# A fitted model's guesses for possibly hypothetical materials

ML-r2SCAN+rVV10 shifted to the HSE06 gap run on C₁₈H₁₄VN₈O₄ (space group P1̄, #2) finished: long-wavelength limit of the optical refractive index n_∞ = 1.8
ML-r2SCAN+rVV10 shifted to the HSE06 gap run on Rb4BaSrMg2P4 (space group Cm) finished: long-wavelength limit of the optical refractive index n_∞ = 2.5